Surrogate-model predictions

compound  symmetry  case  method  result
zircon-type ZrSiO₄  -  v_Si–Sc_Si pair  surrogate hybrid DFT (HSE06)  binding energy (positive if they attract) (Sc_Si(-1) + v_Si(-1) → Sc_Si–v_Si(-2)) 0.21 eV
AlN (aluminum nitride)  -  Zr_Al–Re_Al pair  ML-estimated hybrid DFT (HSE06)  binding energy (positive if they attract) (Re_Al(+2) + Zr_Al(+1) → Re_Al–Zr_Al(+3)) -0.92 eV
HfZrO4  Pc  Fe on Zr's site next to Zn on Zr's site, an ordered alloy  ML-hybrid DFT (HSE06)  binding energy (positive if they attract) (Fe_Zr(-3) + Zn_Zr(-2) → Fe_Zr–Zn_Zr(-5)) -0.59 eV
α-quartz germanium dioxide  P3₁21, trigonal  v_O–Be_Ge pair  ML-estimated hybrid DFT (HSE06)  binding energy (positive if they attract) (between neutral defects) 3.85 eV
2H-tungsten diselenide  -  S_Se–N_Se pair  estimated hybrid DFT (HSE06)  binding energy (positive if they attract) (N_Se(0) + S_Se(0) → N_Se–S_Se(0)) -0.01 eV
2H-molybdenum disulfide  P6₃/mmc, hexagonal  Feᵢ–Fᵢ pair  estimated hybrid DFT (HSE06)  binding energy (positive if they attract) (F_i(-1) + Fe_i(+2) → F_i–Fe_i(+1)) 0.94 eV
β-gallium oxide  -  Nᵢ–Be_Ga pair  ML-predicted hybrid DFT (HSE06)  binding energy (positive if they attract) (between neutral defects) 2.38 eV
4H-silicon carbide  -  Beᵢ–Bi_Si pair  ML-estimated hybrid DFT (HSE06)  binding energy (positive if they attract) (between neutral defects) 0.83 eV